Rough figures, taken from calculations and perturbed at random

approximate HSE06 predicts that the Be-Ge pair (Be_Al–Ge_Al) in wurtzite AlN in P6₃mc has a (0/+) thermodynamic transition level below the conduction band edge of 4.97 eV.

approximate HSE06 predicts that Ca on Hf's site next to Si on Hf's site in monoclinic HfO2 in P21/c (remark: the host may rearrange around Ca_Hf–Si_Hf(0); the host may rearrange around Ca_Hf(0)) has a pair binding energy (energy cost of separating the pair) for neutral defects of 1.73 eV.

approximate HSE06 gives the Nb-Sc pair (Nb_Zr–Sc_Zr) in monoclinic ZrO₂ a pair binding energy (energy cost of separating the pair) for Nb_Zr⁺ + Sc_Zr⁻ -> (Nb_Zr-Sc_Zr)⁰ of 0.22 eV.

approximate HSE06 gives La incorporated on the Hf sublattice (La_Hf) in ZrHfO₄ in Pc (ordered alloy structure) (remark: the host may rearrange around La_Hf(+1); the host may rearrange around La_Hf(+2)) a (+/2+) thermodynamic transition level above the valence band edge of 0.08 eV.

approximate HSE06 predicts that the P-Sc pair (P_C–Sc_Si) in 4H-SiC has a (0/+) thermodynamic transition level above the valence band edge of 0.66 eV.

approximate HSE06 gives the Si-Sn pair (Si_Zn–Sn_Zn) in wurtzite ZnO in P6₃mc (remark: Si_Zn–Sn_Zn(+4) may not be converged) a pair binding energy (energy cost of separating the pair) for p-type limit, EF = Ev of -1.74 eV.

approximate HSE06 predicts that Sc on Ga's site next to Sc on Ga's site in wurtzite GaN in P63mc has a pair binding energy (energy cost of separating the pair) for neutral defects of -0.23 eV.

approximate HSE06 predicts that B on Si's site next to C on N's site in Si2N2O in Cmc21 (remark: B_Si–C_N can rearrange into a lower defect) has a (2-/-) thermodynamic transition level above the valence band edge of 4.56 eV.

approximate HSE06 gives the As-Zn pair (As_Si–Zn_Si) in diamond cubic Si in Fd3̄m a (0/+) thermodynamic transition level above the valence band edge of -0.3 eV.

approximate r2SCAN predicts that diffusion of interstitial Ca in GaInAs₂ in P4̄m2 (ordered zinc-blende, doubly positive) has a migration barrier in the (0 0 1) plane of 1.14 eV.

approximate HSE06 predicts that the Sn-F pair (Sn_In–Fᵢ) in cubic In₂O₃ (remark: Sn_In–F_i(+1) is lower with its parts further apart) has a (0/+) thermodynamic transition level above the valence band edge of 0.51 eV.

approximate HSE06 gives diffusion of interstitial C in ZnTe in F4̄3m (zinc-blende, doubly negative) a 3D migration barrier of 0.9 eV.

approximate HSE06 predicts that the As-Ga pair (As_Ge–Ga_Ge) in diamond-cubic Ge has a pair binding energy (energy cost of separating the pair) for neutral defects of 1.44 eV.

approximate r2SCAN predicts that Al migration by the vacancy mechanism in Ni in Fm-3m (fcc, on Ni's site, paired with a vacancy of Ni) has a 3D migration barrier of 1.51 eV.

approximate HSE06 gives Mg migration by the interstitial mechanism in ZnS in F-43m (zinc-blende, charge +2) a 3D migration barrier of 0.89 eV.

approximate HSE06 predicts that the F-O pair (F_S–O_S) in molybdenite (MoS₂) in P6₃/mmc has a pair binding energy (energy cost of separating the pair) for F_S⁺ + O_S⁰ -> (F_S-O_S)⁺ of 0.69 eV.